AgSbSeO2F6 in P21/c by ML-DFT-HSE06 → estimated energy band gap 4.09 eV
Ge3 Hf1 O12 Sn4 in I4mm by ML-DFT-HSE06 → estimated energy band gap 2.85 eV
Cl1 Ga3 Mg5 O9 in C222$_{1}$ by ML-PBE0 → estimated energy band gap 5.69 eV
Zr2O in C2/m by ML-DFT-HSE06 → estimated energy band gap 0.00 eV